Neural-network predictions (not simulated directly):

According to ML-r²SCAN, Ga$_{4}$CuZr in Pmmm has a mean sound speed of 2.95 km/s.

At the ML-r²SCAN level, VLaSi in P4/nmm shows a mean sound speed of 2.67 km/s.